These calculated values have been blurred a little, so none is exact

Compound; Symmetry; Case; Method; Result
hafnium dioxide; Pca2₁, No. 29; Zr_Hf–Sc_Hf center; approximate HSE06 hybrid DFT; binding energy of the complex for Sc_Hf⁻ + Zr_Hf⁰ ⇌ (Sc_Hf–Zr_Hf)⁻ (positive means attraction) 0.01 eV
ordered Hf₀.₅Zr₀.₅O₂; Pc, No. 7; Oᵢ–W_Hf center, an ordered alloy; approximate HSE06 hybrid DFT; binding energy of the complex for W_Hf⁰ + Oᵢ²⁻ ⇌ (W_Hf–Oᵢ)²⁻ (positive means attraction) -0.09 eV